AlSi3C3N in P3m1, (11-20) surface / ML-r²SCAN / VBM depth below vacuum: 5.18 eV
Ba<sub>3</sub>Fe<sub>8</sub>Ru<sub>3</sub>W<sub>4</sub>O<sub>26</sub> in P-1, No. 2 / ML-r2SCAN+U / B<sub>0</sub>: 155 GPa
amorphous Mg38S62 / ML-HSE06 (remark: a learned potential made the glass) / estimated E<sub>g</sub> (without band tails): 3.72 eV
amorphous Te<sub>0.38</sub>Ge<sub>0.23</sub>Sb<sub>0.22</sub>S<sub>0.17</sub> / ML-r2SCAN with HSE06's shift (remark: a learned potential made the glass; this method failed a lab check) / estimated Tauc band gap: 0.65 eV
Rb2PtSe2 in Immm, neutral Rb vacancy, Rb-rich / ML-r²SCAN / formation energy: 2.68 eV
monoclinic Nb<sub>2</sub>O<sub>5</sub> (100)/cubic Ge (111) heterostructure / ML-r2SCAN+rVV10 with HSE06 band edges / E<sub>v</sub>(film) - E<sub>v</sub>(substrate): -3.75 eV
Sr<sub>4</sub>Zn<sub>11</sub>Rh<sub>33</sub> in I4<sub>1</sub>/amd, No. 141 / ML-r²SCAN / Drude plasma energy ħΩ_p: 2.59 eV
Cd<sub>0.3125</sub>Zn<sub>0.6875</sub>Se–Hg<sub>0.125</sub>Zn<sub>0.5625</sub>Cd<sub>0.1875</sub>Mg<sub>0.125</sub>Se heterointerface, pseudomorphic on InP(110) / ML-HSE06 with spin–orbit coupling (remark: this method failed a lab check) / E<sub>v</sub>(first layer) - E<sub>v</sub>(second layer): 0.02 eV